compound & space group & functional & electron band mass [m0] \\
\hline
AsFrMgO$_4$ & No. 148 & ML-r2SCAN+U & 0.4 \\
InSbO$_4$ (indium antimonate) & No. 14 & ML-DFT (r2SCAN) & 0.24 \\
Mg$_2$MnO$_4$ & No. 127 & ML-r2SCAN+U & 1.6 \\
BaF$_5$La & No. 167 & ML-r2SCAN+U & 37 \\